This document contains no calculations or measurements, only machine-learned estimates of what each named method would give. Some random noise has been added.

With the surrogate HSE06 functional, the pairwise binding energy for HfZrO4 containing the La-on-Zr substitution and H substituting for O as nearest neighbours (remark: all defects neutral) works out to 0.7 eV.
Property: defect-pair binding energy (all species neutral, positive for attraction); system: one Mn atom in an interstitial position immediately neighbouring the F_C substitutional defect in 4H-SiC; surrogate HSE06 value: 3.5 eV.
Surrogate HSE06 predicts the pairing energy (isolated neutral defects minus neutral pair, positive if bound) for a vacancy left by a missing O atom with one Ca atom in place of a host Ti atom as its nearest neighbour in rutile TiO2 to be about 4.01 eV.
Evaluating the binding energy for the nearest-neighbour configuration of a single B atom replacing Be and the Li_i defect in BeO (P63mc) (remark: all defects neutral) with surrogate HSE06 gives 1.8 eV.
For the neutral binding energy (referenced to the two isolated neutral defects, positive if pairing is favoured) for an empty Al lattice site with one Au atom in an interstitial position as its nearest neighbour in α-Al2O3, the surrogate HSE06 value is 8.8 eV.
Result for the 1NN complex of Sc substituting for Si with a vacancy on the C sublattice in SiC (F-43m), surrogate HSE06 level, pair binding energy (energy of the isolated neutral defects minus that of the neutral pair): 3.2 eV.
For the defect-pair binding energy (all species neutral, positive for attraction) for the Na-on-La substitution directly beside the Cu-on-La substitution in rhombohedral LaAlO3, the surrogate HSE06 value is about -0.08 eV.
Our surrogate HSE06 estimate of the binding energy (cost of moving the two defects far apart, all species neutral) for MgO containing a vacancy on the Mg sublattice and interstitial Pt as nearest neighbours is 7.1 eV.
According to surrogate HSE06, the binding energy (neutral pair relative to its separate neutral parts, positive if bound) for a pair of adjacent defects in fluorite CaF2 comprising one Si atom in place of a host F atom and one Si atom in place of a host F atom equals 0.4 eV.
